Task: estimate the ML-r2SCANh result for NaInPd2 (space group P212121).
Answer: predicted electronic band gap 0.00 eV

Q: What does ML-r2SCAN give for AgMnCrS₄ (space group Imma)?
A: The predicted electronic band gap is 0.00 eV.

Q: What does ML-r2SCAN give for Zr₂Bi₆In (space group C2/m)?
A: The predicted electronic band gap is 0.00 eV.

Task: estimate the ML-MS2 result for Ag₄(SO₄)Te (space group P2₁3).
Answer: predicted electronic band gap 0.78 eV

Q: What does ML-r2SCAN+rVV10 give for Ge₂Si₃Se₅ (space group Immm)?
A: The predicted electronic band gap is 0.00 eV.

Task: estimate the ML-PBEsol result for Fe₁₅Mg₉La₁₁AgSn₁₂ (space group P3m1).
Answer: predicted electronic band gap 0.00 eV

Task: estimate the ML-r2SCAN+rVV10 result for CuBe₂BS₄ (space group Pnma).
Answer: predicted electronic band gap 2.52 eV

Task: estimate the ML-r2SCAN result for Hf₄CuGe₄ (space group P4mm).
Answer: predicted electronic band gap 0.00 eV

Q: What does ML-r2SCAN give for Si₃₉C₄₁ (space group I4̄)?
A: The predicted electronic band gap is 1.92 eV.

Q: What does ML-r2SCAN give for Ba₅Mo₄AsO₈F₂₁ (space group P1)?
A: The predicted electronic band gap is 3.28 eV.

Q: What does ML-r2SCAN give for Au₇As₁₀I (space group P3̄1m)?
A: The predicted electronic band gap is 0.31 eV.

Q: What does ML-r2SCAN give for Zr3W (space group Immm)?
A: The predicted electronic band gap is 0.00 eV.

Q: What does ML-r2SCAN+U give for KNi₃AlSi₃O₁₀(OH)₂ (space group P1)?
A: The predicted electronic band gap is 3.67 eV.

Task: estimate the ML-r2SCAN result for MgPt₂Au₈ (space group C2/m).
Answer: predicted electronic band gap 0.00 eV

Q: What does ML-r2SCAN+rVV10 give for Pr₂(C₂O₄)₃·6H₂O (space group P1̄) (remark: 4f levels left out)?
A: The predicted electronic band gap is 3.79 eV.

Q: What does ML-r2SCAN give for Tb₂Ni₂GeO₆ (space group Pmc2₁) (remark: 4f levels left out)?
A: The predicted electronic band gap is 1.03 eV.

Q: What does ML-r2SCAN give for La₃PdGe₃ (space group C2/m)?
A: The predicted electronic band gap is 0.00 eV.

Task: estimate the ML-r2SCAN result for Mg₁₅Al (space group P6̄m2).
Answer: predicted electronic band gap 0.00 eV

Q: What does ML-r2SCAN give for Sc₂Rh₄Ir₂B (space group I4/mmm)?
A: The predicted electronic band gap is 0.00 eV.

Q: What does ML-r2SCAN+rVV10 give for La₄Sn₅Te₇Se₄S (space group Imm2)?
A: The predicted electronic band gap is 0.00 eV.

Task: estimate the ML-r2SCAN result for PtFeAgRh (space group Pmmm).
Answer: predicted electronic band gap 0.00 eV

Task: estimate the ML-r2SCAN result for TaWCu (space group P4/mmm).
Answer: predicted electronic band gap 0.00 eV

Task: estimate the ML-r2SCAN+U result for HfBa₂F₈ (space group C2/m).
Answer: predicted electronic band gap 7.21 eV

Task: estimate the ML-PBEsol result for Fe₃CoB₃ (space group C2/m).
Answer: predicted electronic band gap 0.00 eV

Task: estimate the ML-r2SCAN result for CsLiRu₂O₈ (space group C2/m).
Answer: predicted electronic band gap 0.00 eV

Task: estimate the ML-r2SCAN result for Y2MgNbB2O9 (space group Pnma).
Answer: predicted electronic band gap 0.83 eV

Q: What does ML-r2SCAN give for BaNiPdP₂ (space group P6mm)?
A: The predicted electronic band gap is 0.00 eV.

Q: What does ML-r2SCAN give for V₁₃Pt₂ (space group P1̄)?
A: The predicted electronic band gap is 0.00 eV.

Q: What does ML-r2SCANh give for La8GaTa6TcO32 (space group P1)?
A: The predicted electronic band gap is 2.54 eV.

Q: What does ML-r2SCAN give for YIrGe2 (space group Cmcm)?
A: The predicted electronic band gap is 0.00 eV.

Task: estimate the ML-r2SCAN result for Ni4Cu3 (space group I4/mmm).
Answer: predicted electronic band gap 0.00 eV

Task: estimate the ML-r2SCAN result for PdIrRh4Ga2 (space group P-3m1).
Answer: predicted electronic band gap 0.00 eV